# ML estimates for known or invented materials (not first-principles results)

When Pa2Co2AlBi in I-42d is calculated with ML-DFT-r2SCAN, the hole Frohlich coupling is 0.3.
We ran ML-r²SCAN with HSE06 band edges on a substitutional W impurity at the Ta site (WTa) in CsTaAl2O6 in Pmn2_1 (in the growth that favours it most) (remark: further charges may be stable) and found that its formation energy with Fermi level at valence band top (charge -1) is 6.2 eV.
We ran ML-DFT-r2SCAN on Ca3Ag2Ge4 in C2/m and found that its interband ε2 (0.5 eV) is 26.
When Mn3Ni3BIr2CO12 in P-1 (at 300 K) is calculated with ML-DFT-r2SCAN, the lattice thermal conductivity (c) is 5 W/(m K).
When BaCaGa4 in Imm2 is calculated with ML-DFT-r2SCAN, the interband ε2 (0.5 eV) is 25.
When the double perovskite Na2LiAlH6(110) surface is calculated with ML-DFT-r2SCAN, the predicted gap at face is 3.0 eV.
When CuSnTiTe3 in P2_1/m is calculated with ML-r²SCAN+rVV10, the interband ε2 (1 eV) is 15.
When TaFeSe6 in R3 is calculated with ML-r²SCAN+rVV10, the elastic constant (C11) is 78 GPa.
We ran ML-DFT-r2SCAN on HfTi2B6 in R-3m and found that its resistivity times mean free path along worst axis is 27 ×10⁻¹⁶ Ω m².
When Ge2Nb2N5 in P6_3/mmc is calculated with ML-DFT-r2SCAN, the interband ε2 (5 eV) is 10.
When the AlP0.9375Sb0.0625–Al0.8125Ga0.1875As0.3125P0.6875 heterointerface grown on AlP(110) is calculated with ML-HSE06 + spin-orbit coupling, the predicted first layer's gap is 1.8 eV.
When ZrCo11O16 in P2/m is calculated with ML-r²SCAN+U, the Poisson ratio is 0.33.